# A fitted model's guesses for real and hypothetical materials (not simulated directly)

ML-r²SCAN+rVV10 predicts that SnWO4 (010) covered by rhombohedral Al2O3 (0001), lattice match 3 (remark: this method failed a lab check) has a work of separation of 1.03 J/m².
ML-HSE06 gives a S-on-Si antisite defect in LiCuMgSiS4 in No. 82 (remark: further charges may be stable) a transition level above valence band (0/-1) of 1.74 eV.
an ML model of a dielectric-dependent hybrid+SOC predicts that the junction between SrHfO3 and BaxCa1−xHfO3 (x = 0.5), coherently strained to (001)-oriented KTa0.25Nb0.75O3 (remark: this method failed a lab check) has a hole barrier from the first layer into the second of -0.02 eV.
ML-HSE06+D3 gives SrFePoI3O12 in P63 an estimated band gap of 3.55 eV.